- Zn0.25Cd0.75Te–Zn0.25Cd0.5625Mg0.1875Te heterointerface (substrate: CdTe(001)): ML-HSE06 + spin-orbit coupling (remark: this method failed a lab check) conduction band offset ΔE_c (positive if lower in the first layer) 0.17 eV
- RuCdBiO5 (C2/c): ML-HSE06 estimated band gap E_g 1.48 eV
- tetragonal PtS(001) covered by orthorhombic In4Se3(010), coincidence cell 2: ML-r2SCAN+rVV10 with HSE06 band edges valence band offset ΔE_v (positive if lower in the substrate) 0.70 eV
- TiCuBa2O4 (P4/mmm): ML-r2SCAN0 (remark: without LO-TO splitting) maximum zone-center phonon frequency (no LO-TO splitting) 704 1/cm
- Ca3SO6 (R-3), O vacancy (VO): ML-r2SCAN with HSE06 band edges (remark: further charges may be stable) (+/0) donor level above the valence band 2.83 eV
- GaB (Cmmm): ML-PBEsol E_f 0.17 eV atom⁻¹
- Ti3Cu2 (P4/nmm), (101) surface: ML-r²SCAN γ_surf 2.21 J/m^2
- Sc4GeSe3 (I4/mmm), Ge–Se exchange defect, charge: 0: ML-r2SCAN+rVV10 formation energy of a close antisite pair 0.36 eV
- amorphous Si0.6Ba0.4O1.6 on InGaAs2: ML-r2SCAN with hybrid band edges (remark: a learned potential made the glass; this method failed a lab check) electron barrier height 3.37 eV
- ZrIr2/CdTe(110) contact: ML-r²SCAN specific interface energy γ_i 0.97 J/m^2
- Hf3Ce5O16 (C222), (041)-oriented surface: ML-r²SCAN γ_surf 1.10 J/m^2
- In0.6875Ga0.3125P–GaSb heterointerface (substrate: GaAs(001)): ML-HSE06 + spin-orbit coupling (remark: this method failed a lab check) valence band offset ΔE_v (positive if lower in the second layer) -1.47 eV
- Fe3IrP8 (P2/m), P and Ir on each other's sites, charge: 0: ML-r²SCAN formation energy of a close antisite pair 3.42 eV
- Pd4Mg3Si (R-3m): ML-r²SCAN estimated band gap E_g 0.00 eV
- cubic ZrN(100)/cubic MgSe2(100) stack: ML-r2SCAN+rVV10 with HSE06 band edges (remark: this method failed a lab check) electron barrier height 1.11 eV
- 1L PtS2 contacted by Sb(0001): ML-r2SCAN+rVV10 W_ad (unrelaxed) 0.26 J/m^2